Estimates for ideal, clean interfaces

With ML-r²SCAN+rVV10, we obtain for TiN(001) on Ta2O5(110) (B-type pentoxide structure) (remark: this method failed a lab check: a work of adhesion's change between two substrates) a work of separation (WoS) of 1.56 J m-2.
With ML-r²SCAN+rVV10, we obtain for cubic TmAu(111) on a hexagonal Zr2InN(0001) substrate a work of interfacial separation of 2.82 J m-2.
Calculations on trigonal ZrTe2(0001) on a hexagonal LaZn5(11-21) substrate with ML-r²SCAN+rVV10 yield a work of interfacial separation of 0.95 J m-2.
With ML-r²SCAN+rVV10, we obtain for P-3m1 NiTe2(0001) on Cmcm InVO4(010) (remark: this method failed a lab check: work of separation) a work of interfacial separation of 0.42 J m-2.